ML estimates for real and hypothetical materials:

[ML-HSE06+SOC] In0.6875Al0.3125As/GaAs0.0625Sb0.9375 heterostructure, pseudomorphic on Al0.5625Ga0.4375Sb(001) (remark: this method failed a lab check): electron barrier from the first layer into the second layer = 0.39 eV
[ML-HSE06+SOC] Al0.5Ga0.5As/InAs heterostructure, pseudomorphic on GaAs(110) (remark: this method failed a lab check): electron barrier from the first layer into the second layer = -0.93 eV